Q: What does ML-r²SCAN give for orthorhombic CaIr2Al10 [Cmcm]?
A: The visible light transmission (VLT) through a 10 nm film is 12.3 %.

Q: What does ML-r²SCAN give for Os4NO [I41md]?
A: The visible light transmission (VLT) through a 10 nm film is 18.9 %.

Task: estimate the ML-r²SCAN result for tetragonal CaZn8 [I4/mmm].
Answer: visible light transmission (VLT) through a 10 nm film 16.8 %

Task: estimate the ML-r²SCAN result for orthorhombic Hf6Ta6Ge2Ru3 [Immm].
Answer: visible light transmission (VLT) through a 10 nm film 18.9 %

Q: What does ML-r²SCAN give for monoclinic Y4Rh2Al5 [P2/m]?
A: The visible light transmission (VLT) through a 10 nm film is 30.6 %.

Task: estimate the ML-r2SCAN+rVV10 result for BaYbCaAs2 [Cmc21].
Answer: visible light transmission (VLT) through a 10 nm film 58.4 %

Q: What does ML-r²SCAN give for monoclinic LiZn4Sb5IrPd [Cm]?
A: The visible light transmission (VLT) through a 10 nm film is 28.8 %.

Task: estimate the ML-r2SCAN+rVV10 result for tetragonal La8Bi4AsSe3 [P4/mmm].
Answer: visible light transmission (VLT) through a 10 nm film 44.5 %

Task: estimate the ML-r²SCAN result for cubic ZrTa3Si24Ni2 [P-43m].
Answer: visible light transmission (VLT) through a 10 nm film 19.8 %

Q: What does ML-r²SCAN give for tetragonal Al3Ag [P4/mmm]?
A: The visible light transmission (VLT) through a 10 nm film is 11.0 %.

Task: estimate the ML-r²SCAN result for orthorhombic Ni4Au3P [Fmmm].
Answer: visible light transmission (VLT) through a 10 nm film 27.0 %

Task: estimate the ML-r²SCAN result for Mn4Co3Rh [I4/mmm].
Answer: visible light transmission (VLT) through a 10 nm film 23.2 %

Q: What does ML-r²SCAN give for CaNiGaHf [R3m]?
A: The visible light transmission (VLT) through a 10 nm film is 32.7 %.

Q: What does ML-r²SCAN give for cubic MgAl [Pm-3m]?
A: The visible light transmission (VLT) through a 10 nm film is 10.0 %.

Task: estimate the ML-r2SCAN+U result for Ru2O2F5 [P-1].
Answer: visible light transmission (VLT) through a 10 nm film 59.8 %

Task: estimate the ML-r²SCAN result for orthorhombic TiTa2Ru [Immm].
Answer: visible light transmission (VLT) through a 10 nm film 13.8 %